Surrogate-model predictions

According to ML-predicted r2SCAN+rVV10, NiSb (10-10) on a Zr$_{3}$Te (101) substrate has a work of separation W$_{sep}$ of 2.4 J/m^2. According to ML-predicted r2SCAN+rVV10, PdTe$_{2}$ (0001) on a LaPb$_{3}$ (111) substrate has a work of separation W$_{sep}$ of 1.1 J/m^2. At the ML-predicted r2SCAN+rVV10 level, hexagonal MoTe$_{2}$ (0001) on a BAs (110) substrate shows a work of separation W$_{sep}$ of 0.3 J/m^2. At the ML-predicted r2SCAN+rVV10 level, Pm-3m ZrRu(100) on I4/mcm Ir3Si(001) shows a work of separation W$_{sep}$ of 5.5 J/m^2. According to ML-predicted r2SCAN+rVV10, Pnnm CrB4(001) on Im-3m Na(110) has a work of separation W$_{sep}$ of 1.6 J/m^2. According to ML-predicted r2SCAN+rVV10, Cs (100) on a V$_{3}$B$_{4}$ (110) substrate has a work of separation W$_{sep}$ of 1.2 J/m^2. At the ML-predicted r2SCAN+rVV10 level, Rb$_{3}$AuO (110) on a ZnSiAs$_{2}$ (110) substrate shows a work of separation W$_{sep}$ of 0.4 J/m^2. According to ML-predicted r2SCAN+rVV10, Pm-3m ZrIr3(100) on P212121 As2O5(100) (remark: this method failed a lab check: work of separation) has a work of separation W$_{sep}$ of 3.1 J/m^2. At the ML-predicted r2SCAN+rVV10 level, Co$_{2}$FeAl (111) on an AgInS$_{2}$ (101) substrate (remark: this method failed a lab check: work of separation) shows a work of separation W$_{sep}$ of 2.5 J/m^2. According to ML-predicted r2SCAN+rVV10, FePd (001) on a BaMoO$_{3}$ (100) substrate has a work of separation W$_{sep}$ of 3.3 J/m^2. At the ML-predicted r2SCAN+rVV10 level, P4/mbm Nb3B2(100) on Fd-3m LiGa(110) shows a work of separation W$_{sep}$ of 2.6 J/m^2. According to ML-predicted r2SCAN+rVV10, R-3m PdCoO2(01-12) on Cmc21 Ag2GeS3(100) (remark: this method failed a lab check: work of separation) has a work of separation W$_{sep}$ of 0.7 J/m^2.